Neural-network predictions for possibly hypothetical materials (not simulated directly)

Na12H2RuCl4O8 [P2_12_12]
functional: ML-DFT-r2SCAN
Curie Weiss temperature: -8 K

Al3Mn2O7 [I212121]
functional: ML-r2SCAN+U shifted to the HSE06 gap
onset of direct absorption at 10 per μm: 2.62 eV

Ba2Pt2TiMg [R3m]
functional: ML-DFT-r2SCAN
colour CIELAB (L*): 75.1

Ti2HfC3 [Immm]
functional: ML-DFT-r2SCAN
Young's modulus: 453 GPa